Neural-network predictions (not simulated directly).

We ran ML-r2SCAN shifted to the HSE06 gap on tetragonal BaSrBiInO₆ in P4₂/nnm and found that its optical absorption edge at 1 μm⁻¹ (direct transitions only) is 2.25 eV.
We ran ML-r2SCAN shifted to the HSE06 gap on LiGaPH in P3m1 and found that its optical absorption edge at 1 μm⁻¹ (direct transitions only) is 3.31 eV.
We ran ML-r2SCAN+rVV10 shifted to the HSE06 gap on H14C4BrN8ClO2 in P-1 and found that its optical absorption edge at 1 μm⁻¹ (direct transitions only) is 5.00 eV.
We ran ML-r2SCAN shifted to the HSE06 gap on monoclinic PbAlNbO₅ in C2/c and found that its optical absorption edge at 1 μm⁻¹ (direct transitions only) is 3.92 eV.
We ran ML-r2SCAN shifted to the HSE06 gap on orthorhombic YNbO₄ in Pnna and found that its optical absorption edge at 1 μm⁻¹ (direct transitions only) is 5.35 eV.
We ran ML-r2SCAN shifted to the HSE06 gap on RbTaWO6 in Ima2 and found that its optical absorption edge at 1 μm⁻¹ (direct transitions only) is 4.89 eV.
When triclinic Ca₃AlSb₃ in P1̄ is calculated with ML-r2SCAN+rVV10 shifted to the HSE06 gap, the optical absorption edge at 1 μm⁻¹ (direct transitions only) is 1.46 eV.
We ran ML-r2SCAN+U shifted to the HSE06 gap on rhombohedral Na₃In₃VO₈ in R3̄m and found that its optical absorption edge at 1 μm⁻¹ (direct transitions only) is 3.34 eV.
We ran ML-r2SCAN shifted to the HSE06 gap on SrZnIn4O8 in P21 and found that its optical absorption edge at 1 μm⁻¹ (direct transitions only) is 2.87 eV.
We ran ML-r2SCAN shifted to the HSE06 gap on tetragonal Cu₂CdSnS₄ in I4̄2m and found that its optical absorption edge at 1 μm⁻¹ (direct transitions only) is 1.11 eV.
We ran ML-r2SCAN+rVV10 shifted to the HSE06 gap on orthorhombic Mo₂SBr₂ in Cmcm and found that its optical absorption edge at 1 μm⁻¹ (direct transitions only) is 1.75 eV.
We ran ML-r2SCAN+U shifted to the HSE06 gap on rhombohedral ZnNi₂Cl₆ in R3̄m and found that its optical absorption edge at 1 μm⁻¹ (direct transitions only) is 4.65 eV.